Calculated results with some random noise added

- monoclinic HfO2 (space group #14), Lu_{Hf}–Sc_{Hf}: approximate HSE06 hybrid DFT association energy ((Lu_{Hf}-Sc_{Hf})^2- from Lu_{Hf}^- + Sc_{Hf}^-, positive if bound) -0.17 eV